A machine-learned model estimated all of the following values to approximate the stated functional; they are not calculations or measurements. Some random noise has been added.

The defect-pair binding energy obtained with estimated HSE06 for Nb substituting for Si next to the Hf-on-Si substitution in SiGe (F-43m) (remark: all defects neutral) is about 0.4 eV.
Entry for the Zr-on-Ge substitution and Li substituting for Si in adjacent positions in the SiGe lattice: estimated HSE06 neutral-state binding energy = 2.7 eV.
System: the defect in silicon made by adding a single Cl interstitial to a vacancy whose nearest neighbours include two Al (remark: all defects neutral); functional: estimated HSE06; binding energy of the added interstitial: 4.3 eV.
The pair stabilization energy (energy saved by combining two neutral defects into a neutral complex) obtained with estimated HSE06 for the Hf_i defect in the first coordination shell of an extra Hf atom between lattice sites in silicon is 1.8 eV.
For the sequential binding energy (energy with which the preformed neutral cluster holds one further neutral interstitial) of an interstitial Co atom added to the Sn3V complex in germanium, estimated HSE06 yields 2.5 eV.
The sequential binding energy (energy with which the preformed neutral cluster holds one further neutral interstitial) that estimated HSE06 assigns to B at an interstitial site added to a cluster of three Al substituted next to a vacancy in Si is about 4.58 eV.
Going by estimated HSE06, the neutral complex binding energy for the nearest-neighbour pair of a single Cd atom replacing Ge and one Cl atom in place of a host Ge atom in germanium should be 1.8 eV.
What does estimated HSE06 give for the pairwise binding energy of interstitial Al next to substitutional Cu in germanium (remark: all defects neutral)? 2.14 eV.
[estimated HSE06] The trapping energy (energy released when the neutral cluster binds one more neutral interstitial) for a vacancy decorated with one C on adjacent substitutional sites in Ge (Fd-3m) after capturing an extra Cl atom between lattice sites is 2.92 eV.
Turning to a complex of one vacancy and two Al on adjoining lattice sites in Si with O at an interstitial site attached, the estimated HSE06 interstitial trapping energy (energy before capture minus energy after, neutral charge states throughout) amounts to 2.9 eV.
Using estimated HSE06, we find that the trapping energy (energy released when the neutral cluster binds one more neutral interstitial) for Si (Fd-3m) containing a single Co interstitial attached to a monovacancy with three P substituted in its first shell is about 3.8 eV.
For a single Ru atom replacing Ge paired with Cr occupying one Ge site at nearest-neighbour distance in SiGe, ordered as zinc blende (the real alloy is random), the binding energy (separated minus paired, all defects neutral) expected from estimated HSE06 is 0.5 eV.
For a system consisting of Ga on the Ge sublattice in the first coordination shell of an extra F atom between lattice sites in SiGe, ordered as zinc blende (the real alloy is random), the estimated HSE06 binding energy (cost of moving the two defects far apart, all species neutral) is 1.17 eV.
Evaluating the interstitial trapping energy for Si containing interstitial Cr attached to a dopant-vacancy complex of composition BiV (remark: all defects neutral) with estimated HSE06 gives about 2.2 eV.
